Estimates, from a fitted model

For each compound: ML-estimated enthalpy of formation [eV/atom]; ML-estimated bulk modulus [GPa]; ML-estimated highest phonon frequency [cm⁻¹]; ML-estimated thermal conductivity λ [W/(m K)]; ML-estimated volume per atom V₀ [Å³/atom]
Na2Ba3Sb2F18 | -3.22 35.7 630 1.04 14.98
Ca5Pd3 | -0.59 44.7 200 45.2 26.2
Ba3SnH4Br2O6 | -2.13 41.8 2400 1.25 16.72
GaPd3 | -0.51 171 220 38.7 14.44
Rb2Sm2CuI10 | -1.40 12.6 160 0.418 42.1
hypochlorous anhydride | 0.02 8.8 850 2.39 22.5
LiLaHBr3 | -1.83 27.0 750 1.20 23.9
Sr5NiO6 | -2.71 107 490 2.65 15.54
Nb10W | -0.03 183 230 38.1 17.86
Yb5In4Rh2 | -0.67 68 180 15.8 24.1
Eu2W5O18 | -2.54 94 1000 3.10 13.87
Cs4(SN4)Te | -0.43 16.4 1500 0.76 30.2
monoclinic FeTeO4 (space group C2/m) | -1.39 109 820 4.69 12.17
Nb2Ni8Se5 | -0.47 88 290 5.3 15.12
Ca3TaO6 | -3.33 130 770 3.20 13.14
Ag3P | 0.03 81 260 26.3 17.45
Cd0.43Zn0.57O | -1.56 127 560 11.2 13.21
rhombohedral FeH3O3 (space group R-3) | -1.25 57 3200 4.63 8.20
Co12Sb5 | -0.06 129 270 9.2 14.02
orthorhombic As0.3P0.7 (space group Cmce) | -0.03 29.9 440 17.3 20.2
Mn4B7 | -0.24 179 880 40.1 7.93
AlHg | -0.06 63 190 56 19.69
TaClO5 | -1.25 33.9 1200 2.27 15.08
Pr0.08Zr2La1.92O7 | -3.87 166 750 1.80 14.25